# Machine-learning estimates (not first-principles results)

| compound | space group | case | theory | remark | result |
|---|---|---|---|---|---|
| cesium molybdenum antimonide Cs3MoSb8 | No. 5 | (001) slab | ML-r²SCAN+rVV10 | - | surface energy 0.18 J/m² |
| indium arsenide/Al0.125Ga0.875As0.75P0.25 interface (substrate: GaAs(110)) | - | - | ML-HSE06 with spin–orbit coupling | this method failed a lab check | electron barrier from the first layer into the second 0.73 eV |